cubic NbRhAgZn (#216)
functional: ML-r²SCAN
σ_abs/V for a small spherical nanoparticle in water at λ = 700–1350 nm: 4.28 μm²/μm³

Ca2AlTl3In3Ga (Pnma)
functional: ML-r²SCAN
σ_abs/V for a small spherical nanoparticle in water at λ = 700–1350 nm: 2.46 μm²/μm³

orthorhombic TePtAg2Sn (#44)
functional: ML-r²SCAN
σ_abs/V for a small spherical nanoparticle in water at λ = 700–1350 nm: 6.53 μm²/μm³

monoclinic MgAg5 (#12)
functional: ML-r²SCAN
σ_abs/V for a small spherical nanoparticle in water at λ = 700–1350 nm: 0.596 μm²/μm³

orthorhombic LaPtAl4 (#51)
functional: ML-r²SCAN
σ_abs/V for a small spherical nanoparticle in water at λ = 700–1350 nm: 3.66 μm²/μm³

monoclinic CaRh2Bi2 (#12)
functional: ML-r²SCAN
σ_abs/V for a small spherical nanoparticle in water at λ = 700–1350 nm: 6.29 μm²/μm³

ZrAl2 (Fd-3m)
functional: ML-r²SCAN
σ_abs/V for a small spherical nanoparticle in water at λ = 700–1350 nm: 3.48 μm²/μm³

cubic HoMn2 (#227)
functional: ML-r²SCAN
σ_abs/V for a small spherical nanoparticle in water at λ = 700–1350 nm: 5.31 μm²/μm³